Formula  Space group  Theory  Result
SrPa4S8  R-3m  ML-r2SCAN meta-GGA  interband part of Im ε(ω) at a photon energy of 0.5 eV 13.8
NaNb3O8  Ibam  ML-r2SCAN meta-GGA  DFT+SOC formation energy -2.84 eV/atom